Machine-learning estimates, not calculations

We ran ML-estimated r2SCAN+rVV10 on orthorhombic Pd2B(101) on top of hexagonal Zr(10-10) and found that its ideal work of separation (W_sep) is 4.39 J/m^2.
When cubic LuRh2(111) on top of cubic MgAg(110) is calculated with ML-estimated r2SCAN+rVV10, the ideal work of separation (W_sep) is 3.11 J/m^2.
When hexagonal HfB2(0001) on top of cubic ZnSe(110) is calculated with ML-estimated r2SCAN+rVV10 (remark: this method failed a lab check: work of separation), the ideal work of separation (W_sep) is 2.64 J/m^2.
We ran ML-estimated r2SCAN+rVV10 on orthorhombic IrGe(101) on top of tetragonal CoSn2(110) and found that its ideal work of separation (W_sep) is 2.23 J/m^2.
When monoclinic PrNbO4(22-1) on top of orthorhombic Ag3AsS4(010) is calculated with ML-estimated r2SCAN+rVV10, the ideal work of separation (W_sep) is 0.75 J/m^2.
We ran ML-estimated r2SCAN+rVV10 on cubic ScAl3(110) on top of cubic Li(111) and found that its ideal work of separation (W_sep) is 1.78 J/m^2.
We ran ML-estimated r2SCAN+rVV10 on cubic CaS(100) on top of tetragonal ThCl4(001) and found that its ideal work of separation (W_sep) is 0.41 J/m^2.
When tetragonal WB(001) on top of cubic LuMg(100) is calculated with ML-estimated r2SCAN+rVV10, the ideal work of separation (W_sep) is 3.54 J/m^2.
When tetragonal MgSiAs2(100) on top of rhombohedral Al2O3(11-23) is calculated with ML-estimated r2SCAN+rVV10, the ideal work of separation (W_sep) is 1.81 J/m^2.
We ran ML-estimated r2SCAN+rVV10 on tetragonal RuO2(100) on top of tetragonal MoSi2(001) and found that its ideal work of separation (W_sep) is 3.02 J/m^2.
We ran ML-estimated r2SCAN+rVV10 on cubic CdO(100) on top of rhombohedral KLaTe2(10-14) and found that its ideal work of separation (W_sep) is 0.77 J/m^2.
We ran ML-estimated r2SCAN+rVV10 on cubic TiTc(100) on top of cubic SiC2N4(100) (remark: this method failed a lab check: work of separation) and found that its ideal work of separation (W_sep) is 2.14 J/m^2.
We ran ML-estimated r2SCAN+rVV10 on hexagonal NbSi2(10-10) on top of cubic Ti3AlN(110) and found that its ideal work of separation (W_sep) is 4.36 J/m^2.
We ran ML-estimated r2SCAN+rVV10 on Fm-3m Ag(111) on C2/m SrBi2O4(100) (remark: this method failed a lab check: work of separation) and found that its ideal work of separation (W_sep) is 0.56 J/m^2.
When Fm-3m Co(100) on I-42d SiO2(100) is calculated with ML-estimated r2SCAN+rVV10 (remark: this method failed a lab check: work of separation), the ideal work of separation (W_sep) is 1.95 J/m^2.
We ran ML-estimated r2SCAN+rVV10 on hexagonal Ta2GaC(0001) on top of InSe(0001) (P-6m2) (remark: this method failed a lab check: work of separation) and found that its ideal work of separation (W_sep) is 1.88 J/m^2.